About these data: all values are estimated by a machine-learned model of the named method and are neither calculated nor measured. Some random noise has been added.

The short answer is that the ML-estimated hybrid DFT (HSE06) cumulative binding energy for the dopant-decorated vacancy Ge4V in diamond cubic silicon (remark: all defects neutral) is about 2.04 eV.
Next is the Na_Ge–Pd_Ge center in diamond-cubic Ge (Fd3̄m), where ML-estimated hybrid DFT (HSE06) puts the pairing energy for neutral pair from neutral constituents (positive if bound) at about 1.9 eV.
We consider one fluorine atom in an interstitial position sitting between the Al film and the Ge (111) surface (remark: an idealized interface), for which the ML-estimated DFT (r2SCAN) minimum segregation energy (interface minus semiconductor interior, at the most favourable site) is about -1.3 eV.
With exchange and correlation described by ML-estimated hybrid DFT (HSE06), the total vacancy-dopant binding energy for the vacancy-centred AlSbV cluster in Si (remark: all defects neutral) is about 3.3 eV.
ML-estimated hybrid DFT (HSE06) predicts the total complex binding energy (summed formation energies of the neutral constituents minus that of the neutral cluster) for a vacant site bordered by one N and one Se in substitutional positions in α-germanium to be about 3.63 eV.
In the ML-estimated hybrid DFT (HSE06) description of a defect pair of a carbon interstitial and a magnesium atom occupying a germanium lattice site (C_i–Mg_Ge) in zinc-blende SiGe (an ordered alloy), the binding energy (positive if they attract) (between neutral defects) is about 2.6 eV.
The value we adopt for the ML-estimated hybrid DFT (HSE06) pair binding energy (neutral pair from neutral constituents, isolated defects minus complex) of interstitial Cr next to interstitial W in zinc-blende SiGe (F-43m, an ordered alloy) is 1.01 eV.
For a single Te3SeV defect in germanium, the cluster binding energy (isolated neutral vacancy and dopants minus the neutral cluster) expected from ML-estimated hybrid DFT (HSE06) is 9.0 eV.
Checked the ML-estimated r2SCAN+rVV10 relaxed work of separation for an overlayer of Cu (001) on baddeleyite-type ZrO2 (-111) with hydrogen at a dose of 5.6e14 cm^-2 at the buried interface (remark: this method failed a lab check: a work of adhesion's change between two substrates) and got about 1.0 J/m^2.
The relaxed work of separation (cost per unit area of detaching the film, with the impurity on the more favourable face) that ML-estimated r2SCAN+rVV10 assigns to Au (001) bonded to VC (001) with oxygen at a dose of 4.2e14 cm^-2 in between (remark: this method has passed no lab check, and failed one on pairs that react) is 0.9 J/m^2.
Using ML-estimated DFT (r2SCAN), we find that the energy of segregation (dopant at the optimal interface site minus dopant in the semiconductor) for one boron atom in an interstitial position at the interface of Ge (100) with an overlayer of Hf2Cu (relaxed from COD 1524980) (remark: an idealized interface) is -3.3 eV.
The value we adopt for the ML-estimated DFT (r2SCAN) minimum segregation energy (interface minus semiconductor interior, at the most favourable site) of an interface between NbAl3 and Si (100) containing the Ru_i defect (remark: an idealized interface) is -2.5 eV.
The ML-estimated hybrid DFT (HSE06) value of the association energy (positive = bound) for neutral pair from neutral constituents for a complex of W in an interstitial position and Ni on the Al site in theta-Al2O3 is 5.52 eV.
